Compound  Symmetry  Theory  Plasmonic quality −ε1/ε2 at 633 nm
IrSb4  I4_1/a  ML-r²SCAN+rVV10  0.03
LaCeO2  R-3m  ML-r2SCAN meta-GGA  0.81
Al4Cu2ScBa  Amm2  ML-r2SCAN meta-GGA  0.06
Na5Ni2In5  Amm2  ML-r2SCAN meta-GGA  0.37
Cu2Ir8V  C2/m  ML-r2SCAN meta-GGA  0.39
BaMgAg2Al  Imm2  ML-r2SCAN meta-GGA  0.96
LaZnSi3Pd11  C2/m  ML-r2SCAN meta-GGA  0.18
MoCrZn8  R-3m  ML-r2SCAN meta-GGA  0.02
Ta3Te  Pm-3n  ML-r2SCAN meta-GGA  0.00
Zn2Ba3Ge2  Immm  ML-r2SCAN meta-GGA  0.00
Cr3Ni3Pd  Imm2  ML-r2SCAN meta-GGA  0.09
RhPd4Zn  C2/m  ML-r2SCAN meta-GGA  0.70
Ga5CuLi6  Immm  ML-r2SCAN meta-GGA  0.42
Cu2ScY6  Immm  ML-r2SCAN meta-GGA  0.25
CuLiGe  P4/nmm  ML-r2SCAN meta-GGA  2.43
Sn3Au4Ag2  C2/m  ML-r2SCAN meta-GGA  0.80